Estimated by a model fitted to DFT

{"formula": "monoclinic HfO2", "case": "Mn_Hf-O_i pair", "xc": "ML-DFT-HSE06", "pairing energy (Mn_Hf (q = +1) + O_i (q = 0) → (Mn_Hf-O_i) (q = +1), positive = bound) [eV]": 0.58}
{"formula": "ceria (CeO2)", "case": "Cl_i-Na_i pair", "xc": "estimated DFT-HSE06", "pairing energy (Cl_i (q = +1) + Na_i (q = +1) → (Cl_i-Na_i) (q = +2), positive = bound) [eV]": 0.2}
{"formula": "α-Al2O3", "case": "Ca_Al-Li_Al pair", "xc": "ML-estimated DFT-HSE06", "pairing energy (neutral defects, positive = bound) [eV]": 1.48}
{"formula": "AlN", "case": "As_N-Fe_Al pair", "xc": "ML-estimated DFT-HSE06", "pairing energy (Fermi energy at mid-gap, positive = bound) [eV]": 0.54}
{"formula": "tetragonal GeO2", "case": "Al_Ge-F_i pair", "xc": "surrogate DFT-HSE06", "pairing energy (Al_Ge (q = -1) + F_i (q = +1) → (Al_Ge-F_i) (q = 0), positive = bound) [eV]": 1.04}
{"formula": "2H-MoS2", "case": "Zn incorporated on the Mo sublattice complexed with an interstitial vanadium atom", "xc": "ML-estimated DFT-HSE06", "pairing energy (Zn_Mo (q = -2) + vanadium_i (q = +1) → (Zn_Mo-vanadium_i) (q = -1), positive = bound) [eV]": 2.58}
{"formula": "β-Ga2O3", "case": "Ti_Ga-C_i pair", "xc": "estimated DFT-HSE06", "pairing energy (neutral defects, positive = bound) [eV]": 0.34}
{"formula": "bixbyite In2O3", "sg": "Ia-3", "case": "Be on In's site next to interstitial Na", "xc": "ML-estimated DFT-HSE06", "remark": "shallow levels aren't counted", "trap level Et − Ev (+/0) [eV]": 0.77}
{"formula": "alpha-quartz SiO2", "case": "Sc_Si-Sc_Si pair", "xc": "estimated DFT-HSE06", "remark": "shallow levels aren't counted", "trap level Et − Ev (−/2−) [eV]": 3.24}
{"formula": "beta-Si3N4", "case": "B_Si-Be_Si pair", "xc": "ML-DFT-HSE06", "remark": "shallow levels aren't counted", "trap depth Ec − Et (+/0) [eV]": 5.62}
{"formula": "hexagonal BN", "case": "Sr_B-Li_i pair", "xc": "ML-predicted DFT-HSE06", "pairing energy (Fermi energy at mid-gap, positive = bound) [eV]": 2.6}
{"formula": "Si", "case": "S_Si-Fe_i pair", "xc": "surrogate DFT-HSE06", "remark": "shallow levels aren't counted", "trap level Et − Ev (+/0) [eV]": 0.68}